Please note that all values here are machine-learned estimates of the indicated method's results, not actual calculations or measurements. Some random noise has been added.

For the Nb(110)/Ti-terminated Ti2AlN(0001) boundary decorated with 6.5 atoms of H per square nanometre (remark: this method has passed no lab check, and failed one on pairs that react), ML-predicted r2SCAN+rVV10 gives the relaxed separation energy per unit area as about 3.9 J m⁻².
The ML-predicted r2SCAN+rVV10 prediction for the relaxed work of separation (cost per unit area of detaching the film, with the impurity on the more favourable face) of a film of Ta(110) on C-terminated Ti3AlC(111) with Cl at a dose of 7.8e14 cm^-2 at the interface (remark: this method has passed no lab check, and failed one on pairs that react) is 0.8 J m⁻².
Using ML-predicted r²SCAN, we find that the film-substrate work of separation (including relaxation, with the impurity remaining on the surface where it is more stable) for the W(110)-on-quartz-type SiO2(0001) interface carrying Cr at a coverage of 0.18 ML (remark: not checked against measurements) is 0.2 J m⁻².
Using ML-predicted r²SCAN, we find that the relaxed separation work (lower of the values for leaving the impurity on the film or on the substrate) for Rh(111)/baddeleyite-type ZrO2(-111) with 1.1e15 Cl atoms per square centimetre between film and substrate (remark: not checked against measurements) is 0.1 J m⁻².
According to ML-predicted r²SCAN, the work of separation for K(110) on LaAlO3(11-20) with Cl at a dose of 8.2e14 cm^-2 where the two meet (remark: not checked against measurements) equals 0.3 J m⁻².
The ML-predicted r²SCAN functional places the work of separation (relaxed, with the impurity staying on whichever surface gives the lower energy) for a layer of Mo(110) on a substrate of Nb2O5(111) with S at an areal density of 13.9 nm^-2 sandwiched between them (remark: not checked against measurements) at 0.0 J m⁻².
In the ML-predicted r²SCAN description of the Cu(111)-on-NiSi(011) interface carrying Cl at 0.21 monolayer coverage (remark: not checked against measurements), the relaxed work of separation is 0.63 J m⁻².
The table lists the ML-predicted r2SCAN+rVV10 relaxed interfacial work of separation for the W(110)-on-rock salt-type TaN(110) interface carrying 3.7 P atoms per square nanometre (remark: this method has passed no lab check, and failed one on pairs that react) as about 2.9 J m⁻².
Result for Bi(0001) on WO3(-101) with an amount of O equivalent to 1/2 ML between them (remark: this method failed a lab check: a work of adhesion's change between two substrates), ML-predicted r2SCAN+rVV10 level, film-substrate work of separation (including relaxation, with the impurity remaining on the surface where it is more stable): 0.3 J m⁻².
In ML-predicted r²SCAN, the relaxed separation energy per unit area associated with the Mg(0001)/B-terminated VB2(0001) boundary decorated with H at 0.92 monolayer coverage (remark: not checked against measurements) is about 1.0 J m⁻².
ML-predicted r²SCAN puts the relaxed work of adhesion for an overlayer of Nb(110) on GaN(10-10) with 6.8e14 atoms/cm² of C at the buried interface (remark: not checked against measurements) at 1.8 J m⁻².
